Estimated by a model fitted to DFT

When C2/m Ni3Sn4(001) grown on P213 RhSi(100) is calculated with surrogate r²SCAN+rVV10, the W_sep is 2.2 J/m².
When P4/nmm ZrSiS(001) grown on Fm-3m RbCl(110) is calculated with surrogate r²SCAN+rVV10 (remark: this method failed a lab check: work of separation), the W_sep is 0.2 J/m².
When P4/nmm ZrSiS(001) grown on I4/mcm Mo2B(001) is calculated with surrogate r²SCAN+rVV10, the W_sep is 2.9 J/m².
We ran surrogate r²SCAN+rVV10 on Pm-3m CoAl(100) grown on R-3m KHoS2(0001) (remark: this method failed a lab check: work of separation) and found that its W_sep is 0.5 J/m².
When Pm-3m LaCd(111) grown on P63/mmc C(0001) is calculated with surrogate r²SCAN+rVV10, the W_sep is 0.8 J/m².
When C2/c SrAl4O7(100) grown on P42/mnm GeO2(100) is calculated with surrogate r²SCAN+rVV10, the W_sep is 0.5 J/m².
We ran surrogate r²SCAN+rVV10 on Fm-3m Th(111) grown on Fm-3m Co2MnSi(111) and found that its W_sep is 4 J/m².
When Im-3m Fe(111) grown on P-3m1 CaZn2As2(0001) is calculated with surrogate r²SCAN+rVV10 (remark: this method failed a lab check: work of separation), the W_sep is 2.5 J/m².
When Immm V3B4(001) on P63/mmc Ru(10-10) is calculated with surrogate r²SCAN+rVV10, the W_sep is 5.6 J/m².
We ran surrogate r²SCAN+rVV10 on Pa-3 RuS2(100) grown on Pm-3m UO3(110) and found that its W_sep is 0.9 J/m².
We ran surrogate r²SCAN+rVV10 on I41/amd YSi2(001) on Pm-3m Ba3SnO(100) and found that its W_sep is 1.6 J/m².
When P213 RhSi(100) grown on Fm-3m KH(100) is calculated with surrogate r²SCAN+rVV10 (remark: this method failed a lab check: work of separation), the W_sep is 1.1 J/m².
When Cmcm AgCuS(010) grown on Fd-3m ZnAl2O4(100) is calculated with surrogate r²SCAN+rVV10, the W_sep is 1.1 J/m².
We ran surrogate r²SCAN+rVV10 on P4/mmm CuAu(001) grown on P63mc BeO(11-20) (remark: this method failed a lab check: work of separation) and found that its W_sep is 1 J/m².
We ran surrogate r²SCAN+rVV10 on F-43m InP(110) grown on I4/m Ba2CaWO6(101) and found that its W_sep is 0.8 J/m².
We ran surrogate r²SCAN+rVV10 on the Ce(111)/YVO4(100) interface (remark: this method failed a lab check: a work of adhesion's change between two substrates) and found that its W_sep is 1.8 J/m².